Estimates, from a fitted model

# ML-estimated longitudinal sound velocity [km s⁻¹]
IOY is 3.56
Cu2.5Ag0.5SbSe4 is 3.85
Ho0.95Os0.05 is 3.01
Ba2.99Nd0.01Sb2 is 3.05
rhombohedral LuBr3 [R-3, rhombohedral] is 2.41
Eu13Si6Sn8As22 is 3.66
Ca0.84Eu0.16Co1.86As2 is 4.56
Cr2AlN is 7.4